Surrogate-model predictions

[ML-estimated HSE06] 4H-SiC, Co_C-S_C pair: complex binding energy for total charge +3 = -0.55 eV
[ML-HSE06] bulk 2H-MoS2, interstitial Li atom in the first coordination shell of Na on the Mo sublattice: binding energy (positive if they attract) (Na_Mo(-2) + Li_i(+1) → Na_Mo–Li_i(-1)) = 1.09 eV
[ML-estimated r2SCAN] BN, Pd on interstitial sites, q = 0, zinc-blende: migration barrier = 1.06 eV
[ML-HSE06] rutile GeO2, diffusing Pt interstitials carrying total charge 0: migration enthalpy = 0.9 eV
[ML-estimated HSE06] β-Si3N4, complex of iodine in place of one nitrogen atom and interstitial carbon (remark: shallow levels aren't counted): (0/-2) level measured from the valence band maximum = 4.74 eV
[ML-HSE06] crystalline InGaZnO4, with Ga and Zn ordered in rows, nearest-neighbour pair of the Mg_Ga substitutional defect and the Sr-on-Zn substitution (remark: shallow levels aren't counted): ε(+1/0) referenced to the valence band edge = 0.3 eV
[ML-estimated r2SCAN meta-GGA] zincblende BAs, interstitial vanadium diffusion, q = 0: migration barrier = 2.5 eV
[ML-r2SCAN] ZnSe (F-43m), interstitial Ti diffusion, zinc-blende, charge +4: migration energy = 1.73 eV